Predictions of a model fitted to DFT (not calculations):

[ML-r2SCAN+U] KCo(SeO4)2 (space group P-1): electron DOS effective mass = 10.9 m0